Machine-learning estimates, not calculations

compound & case & functional & result \\
\hline
monoclinic HfO2 & 1NN complex of Al at a site normally held by Hf with one P atom in place of a host O atom & ML-estimated HSE06 & pair binding energy (Al_Hf(-1) + P_O(-1) → Al_Hf–P_O(-2)) 0.59 eV \\
4H-SiC & 1NN complex of one Cl atom in place of a host C atom with a single Bi atom replacing C & estimated HSE06 & binding energy of the -1 complex 0.61 eV \\
monoclinic ZrO2 & Ba in place of one Zr atom paired with substitutional C on the O sublattice & surrogate HSE06 & binding energy (positive if they attract) (Fermi level at mid-gap) 3.34 eV \\